Predictions of a model fitted to DFT for possibly hypothetical materials (not simulated directly).

ML-r²SCAN predicts that Ti₄MnIr₃ (space group I4/mmm, #139) has a heat of formation of -0.76 eV per atom.

ML-r2SCAN+U predicts that PbMnI4 (space group C2/m) has a heat of formation of -0.80 eV per atom.

ML-r²SCAN predicts that SrZnFe (space group P6₃/mmc, #194) has a heat of formation of 0.12 eV per atom.

ML-r2SCAN+rVV10 gives CaAgAuPbSe₄ (space group C2, #5) a heat of formation of -0.71 eV per atom.